Estimates, from a fitted model

# ML-estimated refractive index; ML-estimated bulk modulus B [GPa]; ML-estimated fusion temperature [kelvins]; ML-estimated shear modulus [GPa]
KHgCl$_3$(H$_2$O)$_2$ | 1.6 16.8 470 7.0
Ni$_2$GaAsN$_4$ | 2.8 170 1400 90
Cmce Rb2Tl2 | 2.7 12.9 690 5.8
Rb$_2$Cd$_2$Se$_3$O$_{12}$ | 1.7 33.8 980 18
TaAg3S4 | 2.3 24.2 1100 10
BaZn$_6$Ga$_4$Ge$_3$O$_{19}$ | 1.8 114 1600 44
Rb$_2$NdZn$_2$Cr$_4$O$_{15}$ | 1.9 40.5 1200 20
K2RuF6 | 1.5 28.5 880 14
Zr$_{0.4}$H$_{0.6}$O$_2$ | 1.8 62 910 32
K$_2$ReBr$_{5.88}$Cl$_{0.12}$ | 2.0 15.5 820 7.1
Ca6Lu2W3O18 | 2.1 135 2200 71
Rb$_2$CuAu$_2$Cl$_2$ | 2.0 23.1 790 9
hydrogen selenide | 1.8 7.9 300 4.4
Cs$_3$Ba$_3$Ga$_3$Hg$_2$F$_{20}$ | 1.5 39.4 980 17
Fm-3m K$_2$NaVF$_6$ | 1.4 45.6 1200 24
Y$_2$Se$_{0.1}$O$_{2.9}$ | 1.9 145 2500 66
GaNO$_4$ | 1.6 27.6 700 15
Ag$_3$Sb(AsO$_4$)$_2$ | 2.0 60 970 21
CrH$_8$PtN$_2$Cl$_9$ | 1.8 16.6 480 8
Al$_2$Ca$_2$Cl$_9$Na$_2$O$_4$P | 1.6 24.5 780 11
GaAg$_2$AuS$_4$ | 2.7 53 980 15
SrZnFe2GeP4 | 3.8 72 1400 46
La2B5F21 | 1.3 39.2 620 18
ZnGeSb$_2$ | 3.7 57 770 29
P4$_1$32 Be$_2$F$_5$K | 1.3 25.7 810 18
P2/m GdFeSnO$_5$ | 2.2 164 1900 74
InIr$_{0.06}$NaO$_6$Si$_{1.94}$ | 1.7 116 1700 59
Ba$_3$ClHO$_3$ | 1.8 45.7 1400 21
O$_6$PScSr$_2$ | 1.9 168 2200 100
P213 Rb2Mg2(SeO4)3 | 1.6 42.8 1000 25
SrSn$_{0.61}$Ti$_{0.39}$O$_3$ | 2.1 158 2200 90
Co$_{0.92}$Cu$_{0.08}$Al$_2$O$_4$ | 1.9 213 2100 100